## Ge6C6SeCl10 (P-31m, #162)
ML-r2SCAN results
shear modulus: 11 GPa

## strontium neptunium oxide (Sr2Np2O7) (P2_1/m, #11)
ML-r2SCAN results
static permittivity: 16

## Ti2Pd3 on GaN(0001)
ML-r2SCAN with HSE06 band edges results
remark: this method failed a lab check
electron barrier: 0.6 eV

## titanium aluminum zinc silicide (Ti10Al2ZnSi18) (Pmn2_1, #31)
ML-r2SCAN results
bulk modulus: 137 GPa

## Cs5Ag2HgGeP11 (R3, #146)
ML-r2SCAN+rVV10 results
mean electron mass: 0.9 electron masses

## LiMg2Zr6Ru4 (I4/mmm), neutral Mg vacancy, Mg-rich
ML-r2SCAN results
defect formation energy: 1.1 eV

## LiGe3AsTe5 (Cm), Li vacancy, in the growth that favours it most
ML-r2SCAN with HSE06 band edges results
remark: further charges may be stable
formation energy with Fermi level in mid gap: -0.1 eV

## AlInAs2(112) [zincblende (110)]/hexagonal CuAlO2(10-10) heterojunction
ML-r2SCAN+rVV10 with HSE06 band edges results
valence offset (film less substrate): 1.4 eV

## CrRh4Al3 intermetallic (Pmmm, #47)
ML-r2SCAN results
energy of formation: -0.9 eV per atom

## non-crystalline Al0.45Sr0.35Ta0.16Si0.04O1.505
an ML model of a learned potential results
density: 4.4 g/cm³

## barium titanium oxide (Ba2Ti3O8) (R3, #146)
ML-r2SCAN results
electronic permittivity: 4.7

## Fe4AlGeB2 (P-6m2, #187), neutral Al vacancy (V_Al), under aluminum-rich conditions
ML-r2SCAN results
defect formation energy: 2.2 eV

## Pm-3m ZrRh3(110) on Fm-3m NiO(100)
ML-r2SCAN+rVV10 with HSE06 band edges results
remark: this method failed a lab check
electron barrier: 2.5 eV

## barium tantalum ruthenium oxide (BaTa2Ru2O10) (Pnma, #62)
ML-r2SCAN results
static permittivity: 39

## amorphous Ge18Sb10Se49Al23
ML-r2SCAN results
remark: a learned potential made the glass
static dielectric constant: 15

## Sb2PtSi (I4/mcm), (112) surface
ML-RPBE results
adsorption energy of O by RPBE: -0.1 eV

## barium thallium indium telluride (BaTl2In2Te7) (Pmn2_1, #31)
ML-r2SCAN results
electronic permittivity by r2SCAN: 10

## MoNi3 on 3C-SiC(001)
ML-r2SCAN with HSE06 band edges results
remark: this method failed a lab check
electron barrier: 0.7 eV

## non-crystalline Ga18Ge11Te71
ML-r2SCAN+rVV10 results
remark: a learned potential made the glass
density: 5.4 g/cm³

## NaNbSeS (P63mc), Nb vacancy
ML-HSE06 results
remark: further charges may be stable
transition level above valence band (0/-1): 0.4 eV

## InGaAs (In content 68.75%)/In0.75Al0.125Ga0.125As0.8125Sb0.1875 heterojunction, strained to InP (110)
ML-HSE06 with spin–orbit coupling results
remark: this method failed a lab check
electron barrier from the first layer into the second: 0.2 eV

## AlGeSbO6 (P4_2nm, #102)
ML-r2SCAN results
shear modulus: 140 GPa

## cesium bismuth sulfide (Cs4Bi2S5) (Cm, #8), temperature: 300
ML-r2SCAN+rVV10 results
mean lattice thermal conductivity with one isotope of each element at 300 K by the Boltzmann equation in r2SCAN: 0.31 W/(m K)

## titanium cobalt beryllium silicide (TiCoBe9Si2) (I4/mcm, #140)
ML-r2SCAN results
energy of formation: -0.2 eV per atom

## CsBaSb (P4/nmm)
ML-r2SCAN+rVV10 results
energy of formation: -1.0 eV per atom

## Co9NiGeBiH9 (P6_3/mmc, #194)
ML-r2SCAN results
resistivity at 300 K: 38 μΩ cm

## Ba6NaLiBi6 (P3m1)
ML-PBEsol results
shear modulus: 13 GPa

## SrMgPd intermetallic (P4/nmm, #129)
ML-r2SCAN results
plasma frequency: 4.0 eV

## GeV3OS4 (Amm2)
ML-r2SCAN+rVV10 results
estimated band gap: 0.0 eV

## Pd7ZnGe2Al2 (Pm, #6), (101) face
ML-r2SCAN results
surface energy: 1.3 J/m²

## Sc4Se2S (R-3m, #166)
ML-HSE06 results
estimated band gap: 0.0 eV

## non-crystalline Si0.53Ge0.22Nb0.17B0.08O2.045
ML-r2SCAN+rVV10 results
remark: a learned potential made the glass
formation energy: -2.6 eV/atom